Properties predicted by machine learning for real and hypothetical materials

Calculations on Sn0.48B0.33P0.19O0.065N1.243 glass with ML-r2SCAN+rVV10 (remark: a learned potential made the glass) yield a Young's modulus of 92 GPa.